ML-RPBE gives the (001) face of Fe$_3$Zn$_3$AlSc$_9$C$_7$ (P4/mmm, #123) an adsorption energy of CO by RPBE of -1.61 eV. ML-r²SCAN+U and HSE06 predicts that Ag2FeNpO6 (C2/m) has an electronic permittivity of 6.53. ML-r²SCAN with HSE06 band edges predicts that an iron substitutional on magnesium (Fe$_{\mathrm{Mg}}$) in olivine-type Mg$_2$GeS$_4$ (remark: further charges may be stable) has a transition level above valence band (0/-1) of 3.19 eV. ML-r²SCAN predicts that W2Si3O12 (P321) has a mean electron mass of 3.6 m_e. ML-r²SCAN gives the (20$\bar{1}$) face of SnGa$_4$O$_8$ (C2/m, #12) an ionization energy of 8.18 eV. an ML model of a dielectric-dependent hybrid with spin–orbit coupling predicts that Sr0.5Pb0.5Zr0.75Ti0.25O3/K0.5Na0.5SbO3 on LaGa0.25Sc0.75O3(001) (remark: this method failed a lab check) has an electron barrier from the first layer into the second of -2.79 eV. ML-r²SCAN and r²SCAN+rVV10 gives Sn$_2$KCsSb$_2$ (P3m1, #156) an electronic permittivity of 10.3. ML-r²SCAN predicts that the AlGaN$_2$(000$\bar{1}$)/IrSn interface has an interface energy of 2.05 J/m².